Properties predicted by machine learning for known or invented materials (not calculations).

ML-r2SCAN meta-GGA run on Zr-Nb-Ti compound Zr2Nb3Ti in P63/mmc, hexagonal finished: ρ × λ (worst axis) = 14.7 ×10⁻¹⁶ Ω m²
ML-r²SCAN+rVV10 run on amorphous Ga52Sn48 oxide (remark: a learned potential made the glass) finished: mean coordination of the cations = 5.30
ML-r2SCAN meta-GGA run on La-Pd-Bi compound La3Pd2Bi4 in C2/m, monoclinic (remark: probably metallic, and in good metals electrons carry most of the heat) finished: minimum lattice thermal conductivity κ_min = 0.353 W/m-K
ML-HSE06 hybrid DFT run on B4H8N2O2Mo in P-1 finished: predicted band-gap energy (incl. SOC) = 3.20 eV
ML-r2SCAN meta-GGA run on barium germanide (Ba2Ge) in Fm-3m, cubic finished: predicted direct band gap = 0.25 eV
ML-r²SCAN+rVV10 run on BiLa4OSe2 in Imma, orthorhombic finished: cohesive energy = 5.64 eV per atom
ML-r²SCAN+U run on calcium scandium gallium oxide (CaScGaO4) in P21/m, monoclinic, temp. 300 K finished: percent of lattice heat conduction due to interband phonon tunneling = 6.9
ML-r2SCAN meta-GGA run on Ti-Cr-W compound Ti2CrW2 in P4/mbm, tetragonal finished: D(EF) = 0.94 per eV per atom